According to ML-r2SCAN+rVV10, glassy In₂₆Ca₁₂Se₆₂ (remark: a learned potential made the glass) has a density (d) of 4.95 g/cm^3. According to ML-r2SCAN+rVV10, glassy Ge₂Sb₁₁Se₈₇ (remark: a learned potential made the glass) has a density (d) of 4.49 g/cm^3. At the ML-r2SCAN+rVV10 level, glassy Si₀.₆₂B₀.₂₇Ca₀.₁₁O₀.₉₃₃N₀.₅₄₈ (remark: a learned potential made the glass) shows a density (d) of 2.49 g/cm^3. At the ML-r2SCAN+rVV10 level, amorphous Se56Sn28La16 oxide (remark: a learned potential made the glass) shows a density (d) of 4.99 g/cm^3. According to ML-r²SCAN, non-crystalline Fe₅₀Ga₃₁B₁₉ (remark: a learned potential made the glass) has a density (d) of 7.36 g/cm^3. According to ML-r2SCAN+rVV10, glassy 55.2Al₂O₃·17.2B₂O₃·27.6SiO₂ (remark: a learned potential made the glass) has a density (d) of 2.76 g/cm^3. At the ML-r2SCAN+rVV10 level, glassy Ge₂₅Sb₃₀S₄₅ (remark: a learned potential made the glass) shows a density (d) of 4.24 g/cm^3. According to ML-r2SCAN+rVV10, glassy 25Y₂O₃·38.7HfO₂·36.2SiO₂ (remark: a learned potential made the glass) has a density (d) of 5.79 g/cm^3. At the ML-r2SCAN+rVV10 level, glassy 60.7ZnO·20.9SnO₂·13.6TiO₂·4.7In₂O₃ (remark: a learned potential made the glass) shows a density (d) of 5.83 g/cm^3. At the ML-r2SCAN+rVV10 level, glassy 37.9Ta₂O₅·42.8TiO₂·19.3TeO₂ (remark: a learned potential made the glass) shows a density (d) of 6.36 g/cm^3. At the ML-r²SCAN level, amorphous W47Y53 (remark: a learned potential made the glass) shows a density (d) of 9.06 g/cm^3. At the ML-r²SCAN level, non-crystalline Fe₅₁Zr₃₀Pb₈P₁₁ (remark: a learned potential made the glass) shows a density (d) of 7.46 g/cm^3.